In place of calculations or measurements, all entries below give a machine-learned model's estimate of what the named method would yield. Some random noise has been added.

If surrogate HSE06 is used for a vacancy decorated with three Te on adjacent substitutional sites in Ge (Fd-3m) with a single H interstitial attached (remark: all defects neutral), the resulting interstitial trapping energy is 1.79 eV.
The predicted segregation energy (best interface site versus semiconductor bulk, negative values favour pile-up) for the Pt_i defect at the buried interface of LaB6-covered Si(001) (remark: an idealized interface), using surrogate r2SCAN, is about -2.6 eV.
The short answer is that the surrogate HSE06 pair binding energy (energy of the isolated neutral defects minus that of the neutral pair) for Si (Fd-3m) with one Au atom in place of a host Si atom sitting right next to the Ag_Si substitutional defect is 0.66 eV.
For the cluster binding energy (isolated neutral vacancy and dopants minus the neutral cluster) for the vacancy-dopant cluster Ge2BiV in silicon, the surrogate HSE06 value is 2.7 eV.
For NiAl(110) bonded to rock salt-type ZrC(001) with B at 6.0 atoms per nm² in between (remark: not checked against measurements), the relaxed adhesion energy (work per area to split the interface, minimized over which surface keeps the impurity) at the surrogate r2SCAN level of theory is 3.12 J/m².
If you need the binding energy (energy released when two neutral defects form a neutral pair) for an extra S atom between lattice sites paired with one W atom in an interstitial position at nearest-neighbour distance in SiGe, ordered as zinc blende (the real alloy is random), surrogate HSE06 gives about 0.77 eV.
For Pt at an interstitial site added to a vacancy with two Bi on neighbouring lattice sites in Si, the surrogate HSE06 attachment energy (one extra neutral interstitial joining a neutral cluster, positive if bound) is 2.9 eV.
Going by surrogate r2SCAN+rVV10, the interfacial work of separation for MnP-type PdSi(111) coated with Au(111), with Cl at a dose of 4.5e14 cm^-2 at the boundary (remark: this method has passed no lab check, and failed one on pairs that react) should be about 0.68 J/m2.
The short answer is that the surrogate r2SCAN segregation energy per atom (most stable interface position minus a position inside the semiconductor) for Bi occupying one Si site in the interfacial region of BaGe/Si(111) (remark: an idealized interface) is -1.49 eV.
Using surrogate HSE06, we find that the binding energy (drop in energy from two distant neutral defects to one neutral pair) for Sn on the Si sublattice as a nearest neighbour of a single W atom replacing Si in SiGe, ordered as zinc blende (the real alloy is random) is -0.13 eV.
According to surrogate HSE06, the interstitial binding energy (relative to the existing neutral cluster and a distant neutral interstitial, positive if bound) for the H interstitial bound to a single Te3V defect in silicon equals 2.7 eV.
Here the binding energy (neutral pair relative to its separate neutral parts, positive if bound) for an extra N atom between lattice sites in the first coordination shell of the Pt interstitial in BN (F-43m) is given by surrogate HSE06 as about 5.2 eV.
The table lists the surrogate r2SCAN+rVV10 relaxed film-substrate work of separation for Ba(110) on calcium hexaboride-type LaB6(111) with 6.7e14 atoms/cm² of N trapped beneath the film (remark: this method has passed no lab check, and failed one on pairs that react) as 2.18 J/m2.
For the Sn(100)-on-B-ended HfB2(0001) (aluminium diboride structure) interface carrying 1.2e15 atoms/cm² of Mg (remark: this method has passed no lab check, and failed one on pairs that react), we find the surrogate r2SCAN+rVV10 work of separation to be 2.3 J/m².
The predicted pair stabilization energy (energy saved by combining two neutral defects into a neutral complex) for Ca at a site normally held by Si and Pt at an interstitial site on neighbouring sites in 3C-SiC, using surrogate HSE06, is about 2.9 eV.
For the best-site segregation energy (interface minus semiconductor interior) for Sn substituting for Si in the interfacial region of amorphous Hf2La2O7/Si(001) (remark: an idealized interface; a learned potential made the glass), the surrogate r2SCAN value is -0.35 eV.
This section concerns the Pd2Si/SiGe(110) interface with the Mn_i defect (remark: an idealized interface), whose interface segregation energy in surrogate r2SCAN is -2.1 eV.
In the case of the first-neighbour pair formed by the Zr-on-Ge substitution and Y at a site normally held by Ge in SiGe, ordered as zinc blende (the real alloy is random) (remark: all defects neutral), the binding energy from surrogate HSE06 is 1.1 eV.
